La(Ba) in BaW₂TeO₉ (space group P2₁, monoclinic) was studied in ML-DD-RSH-CAM (remark: further charges may be stable), where its transition level above valence band (+1/0) equals 4.48 eV.

A vanadium-for-Sn substitution in MgZnSn₂As₄ (space group I-4, tetragonal) was studied in ML-r2SCAN+rVV10 with HSE06 band edges (remark: further charges may be stable), where its transition level above valence band (+1/0) equals 0.07 eV.

Within ML-r2SCAN with HSE06 band edges, O vacancy in Rb2MnO2 (space group Pbcn) (remark: further charges may be stable) is found to have a transition level above valence band (+1/0) of 1.58 eV.

Al(Cd) in CdRh₂Se₄ (space group Fd-3m, cubic) was studied in ML-DD-RSH-CAM (remark: further charges may be stable), where its transition level above valence band (+1/0) equals 1.22 eV.

F(O) in Li₂PdO₂ (space group Immm, orthorhombic) was studied in ML-r2SCAN with HSE06 band edges (remark: further charges may be stable), where its transition level above valence band (+1/0) equals 1.72 eV.

Zr(Y) in YTa(AsO₄)₂(SO₄) (space group Cc, monoclinic) was studied in ML-HSE06 (remark: further charges may be stable), where its transition level above valence band (+1/0) equals 4.25 eV.

Within ML-r2SCAN+rVV10 with HSE06 band edges, As(Na) in Na₂Si₇As₆ (space group C2/m, monoclinic) (remark: further charges may be stable) is found to have a transition level above valence band (+1/0) of 0.49 eV.

Oᵢ in CaPb₂WO₆ (space group P2₁/c, monoclinic) was studied in ML-HSE06 (remark: further charges may be stable), where its transition level above valence band (+1/0) equals 0.79 eV.

Within ML-HSE06, V(N) in ZnAlGeN₃ (space group Pna2₁, orthorhombic) (remark: further charges may be stable) is found to have a transition level above valence band (+1/0) of 3.35 eV.

V(O) in CaPbAc₂O₆ (space group P2₁/c, monoclinic) was studied in ML-HSE06 (remark: further charges may be stable), where its transition level above valence band (+1/0) equals 2.11 eV.

Within ML-r2SCAN with HSE06 band edges, Te on P's site in InGaP2 (space group R3m) (remark: further charges may be stable) is found to have a transition level above valence band (+1/0) of 1.50 eV.

Within ML-HSE06, Oᵢ in copper germanate (space group P-1, triclinic) (remark: further charges may be stable) is found to have a transition level above valence band (+1/0) of 0.89 eV.